Estimates for ideal, clean interfaces

## LaRhO3(001) [Pnma] on a BP(110) [F-43m] substrate
ML-predicted r2SCAN+rVV10 results
work of separation: 3.1 J m⁻²

## LiZn(111) [Fd-3m] on a W(111) [Pm-3n] substrate
ML-predicted r2SCAN+rVV10 results
work of separation: 3.39 J m⁻²